Surrogate-model predictions

compound	space group	system	theory	remark	result
monoclinic HfO2	-	W interstitial [0]	ML-predicted r2SCAN	-	migration barrier 2.82 eV
3C-SiC	F-43m	Bi on Si's site next to interstitial vanadium (V, which isn't a vacancy)	estimated hybrid DFT (HSE06)	shallow levels aren't counted	charge-state transition level (+/2+) referenced to the VBM 1.44 eV